# Values estimated by a neural network for possibly hypothetical materials (not calculations)

Au11Rh15Sc3La (space group P21/m, No. 11)
functional: ML-r2SCAN
ρλ: 14.9 ×10⁻¹⁶ Ω m²

Al3TiHf12N7 (space group P63/mmc, No. 194)
functional: ML-r2SCAN
ρλ: 26.5 ×10⁻¹⁶ Ω m²

InRu2Y3 (space group Pm, No. 6)
functional: ML-r2SCAN
ρλ: 23.9 ×10⁻¹⁶ Ω m²

Ga2WNb2 (space group P4/mbm, No. 127)
functional: ML-r2SCAN
ρλ: 30.5 ×10⁻¹⁶ Ω m²

InFe2Y (space group Pmma, No. 51)
functional: ML-r2SCAN
ρλ: 19.0 ×10⁻¹⁶ Ω m²

Zn2YGe2 (space group I4/mmm, No. 139)
functional: ML-r2SCAN
ρλ: 13.5 ×10⁻¹⁶ Ω m²

Cr2V2Zr4La2N9 (space group P4/nmm, No. 129)
functional: ML-r2SCAN+rVV10
ρλ: 29.5 ×10⁻¹⁶ Ω m²

NiCoZrSi2 (space group I-4m2, No. 119)
functional: ML-r2SCAN
ρλ: 15.4 ×10⁻¹⁶ Ω m²

Mg2In9Na (space group P4/mmm)
functional: ML-r2SCAN
ρλ: 11.1 ×10⁻¹⁶ Ω m²

In4SnCaO8 (space group R3m, No. 160)
functional: ML-r2SCAN+U
ρλ: 79 ×10⁻¹⁶ Ω m²

Ga9Hf2Ca (space group R-3m, No. 166)
functional: ML-r2SCAN
ρλ: 20.4 ×10⁻¹⁶ Ω m²

Sn3NaTe4 (space group P4/mmm, No. 123)
functional: ML-r2SCAN+rVV10
ρλ: 32.3 ×10⁻¹⁶ Ω m²